Estimated by a model fitted to DFT

Crystal, Method, Remark, W_sep [J m-2]
film of CuPd(110) on Ta3N5(011) (pseudobrookite structure), surrogate r²SCAN+rVV10, this method failed its lab check, 1.76
Fm-3m Pb(100) on Pm-3m ScPd3(100), surrogate r²SCAN+rVV10, -, 2.35
Nb6C5(021) (C2/m)/HoS(100) (Fm-3m) interface, surrogate r²SCAN+rVV10, -, 1.93
ScB2(10-11) (P6/mmm)/NbN(10-11) (P-6m2) interface, surrogate r²SCAN+rVV10, -, 2.98
Pt2Ge(10-11) (P-62m)/Nb2Se3(10-1) (P2_1/m) interface, surrogate r²SCAN+rVV10, -, 1.21
film of V(110) on LiCl(110) (rock salt structure), surrogate r²SCAN+rVV10, this method failed a lab check: a work of adhesion's change between two substrates, 0.79
Ta2Ni(110) (I4/mcm)/Ta2B(001) (I4/mcm) interface, surrogate r²SCAN+rVV10, -, 5.3
Ni(100) (Fm-3m)/Lu2Ti2O7(110) (Fd-3m) interface, surrogate r²SCAN+rVV10, this method failed a lab check: work of separation, 1.09
Fm-3m CoSi2(110) on P63/mmc Sr(0001), surrogate r²SCAN+rVV10, -, 2.37
MoP2(021) (Cmc2_1)/La(0001) (P6_3/mmc) interface, surrogate r²SCAN+rVV10, -, 2.88
Pd(111) on Al-ended Nb2AlC(0001) (211 MAX structure), surrogate r²SCAN+rVV10, "this method has passed no lab check, and failed one on pairs that react", 4.93
V2AlC(0001) (P6_3/mmc)/Ag2F(01-11) (P-3m1) interface, surrogate r²SCAN+rVV10, -, 3.32
I4/mmm In(101) on C2/m TaAs2(20-1), surrogate r²SCAN+rVV10, -, 1.44
Ti(0001) (P6_3/mmc)/Rh(110) (Fm-3m) interface, surrogate r²SCAN+rVV10, -, 6.2
P63/mmc Cd(10-11) on Pm-3m TaIr3(100), surrogate r²SCAN+rVV10, -, 3.29
ScGe(111) (Cmcm)/LaMg3(111) (Fm-3m) interface, surrogate r²SCAN+rVV10, -, 1.68
MoSi2(001) (I4/mmm)/LaScO3(100) (Pnma) interface, surrogate r²SCAN+rVV10, this method failed a lab check: work of separation, 1.9
Cu(111) on VSi2(11−21) (C40 structure), surrogate r²SCAN+rVV10, "this method has passed no lab check, and failed one on pairs that react", 3.2
Nb3Sn(100) (Pm-3n)/BaHI(001) (P4/nmm) interface, surrogate r²SCAN+rVV10, this method failed a lab check: work of separation, 0.49
MoTe2(001) (P2_1/m)/LaCu2(10-11) (P6/mmm) interface, surrogate r²SCAN+rVV10, -, 1.24
Cr(111) (Im-3m)/Mo(110) (Im-3m) interface, surrogate r²SCAN+rVV10, -, 4.37
CsBr(110) (Pm-3m)/NdAlO3(10-14) (R-3c) interface, surrogate r²SCAN+rVV10, -, 0.48
Pt2B(0001) (P6_3/mmc)/Nb3B2(110) (P4/mbm) interface, surrogate r²SCAN+rVV10, -, 4.69
Nb3B2(111) (P4/mbm)/ThCl4(101) (I4_1/amd) interface, surrogate r²SCAN+rVV10, this method failed a lab check: work of separation, 1.5
PtTe2(0001) (P-3m1)/BeSe(111)A (F-43m) interface, surrogate r²SCAN+rVV10, this method failed a lab check: work of separation, 0.36
Ta2AlC(0001) (P6_3/mmc)/Al2O3(01-12) (R-3c) interface, surrogate r²SCAN+rVV10, this method failed a lab check: work of separation, 2.36
film of Rh(001) on MoSi-terminated Mo3Si(001) (A15 structure), surrogate r²SCAN+rVV10, "this method has passed no lab check, and failed one on pairs that react", 5.08
P-3m1 Ta2C(01-11) on Cmcm ScSi(001), surrogate r²SCAN+rVV10, -, 2.55
Ho(10-10) (P6_3/mmc)/RbF(100) (Fm-3m) interface, surrogate r²SCAN+rVV10, this method failed a lab check: work of separation, 0.63
film of Hf(0001) on Si3N4(0001) (β-silicon nitride structure), surrogate r²SCAN+rVV10, this method failed its lab check, 3.56
P4132 Ta3Al2C(100) on Pm-3m HoRh(100), surrogate r²SCAN+rVV10, -, 4.82
Bi2Te2Se(0001) (R-3m)/Li2O(111) (Fm-3m) interface, surrogate r²SCAN+rVV10, -, 0.27